Machine-learning estimates, not calculations

film of Pb (001) on MgWO<sub>4</sub> (−111) | surrogate r2SCAN+rVV10 (remark: this method failed a lab check: a work of adhesion's change between two substrates) | work of separation W<sub>sep</sub> 0.36 J m⁻²
Pm-3m NiAl(110) on Pa-3 PdAs2(110) | surrogate r2SCAN+rVV10 | work of separation W<sub>sep</sub> 1.89 J m⁻²
hexagonal Zr (0001)/trigonal Ag<sub>2</sub>F (10-10) interface | surrogate r2SCAN+rVV10 | work of separation W<sub>sep</sub> 4.05 J m⁻²
TaN (10-10) (P-6m2)/orthorhombic CuSe<sub>2</sub> (010) interface | surrogate r2SCAN+rVV10 | work of separation W<sub>sep</sub> 0.4 J m⁻²
Fd-3m Mg2GeO4(110) on I4mm Pb2ZrTiO6(100) [perovskite (110)] | surrogate r2SCAN+rVV10 | work of separation W<sub>sep</sub> 3.22 J m⁻²
hexagonal NiAs (10-11)/orthorhombic LaYO<sub>3</sub> (001) interface | surrogate r2SCAN+rVV10 (remark: this method failed a lab check: work of separation) | work of separation W<sub>sep</sub> 1.38 J m⁻²
trigonal Ag<sub>2</sub>F (10-10)/tetragonal TaO<sub>2</sub> (100) interface | surrogate r2SCAN+rVV10 | work of separation W<sub>sep</sub> 1.41 J m⁻²
I4/m Ti5Se4(100) on Fm-3m Mg2Sn(110) | surrogate r2SCAN+rVV10 (remark: this method failed a lab check: work of separation) | work of separation W<sub>sep</sub> 0.63 J m⁻²
rhombohedral MoB<sub>2</sub> (10-14)/orthorhombic Ga (100) interface | surrogate r2SCAN+rVV10 | work of separation W<sub>sep</sub> 2.15 J m⁻²
film of Ni (111) on TaSi<sub>2</sub> (10−11) | surrogate r2SCAN+rVV10 (remark: this method has passed no lab check, and failed one on pairs that react) | work of separation W<sub>sep</sub> 4.19 J m⁻²
hexagonal Ti<sub>2</sub>GaC (0001)/orthorhombic YScO<sub>3</sub> (110) interface | surrogate r2SCAN+rVV10 (remark: this method failed a lab check: work of separation) | work of separation W<sub>sep</sub> 2.26 J m⁻²
cubic LaH<sub>2</sub> (111)/trigonal CaMg<sub>2</sub>Bi<sub>2</sub> (0001) interface | surrogate r2SCAN+rVV10 (remark: this method failed a lab check: work of separation) | work of separation W<sub>sep</sub> 0.99 J m⁻²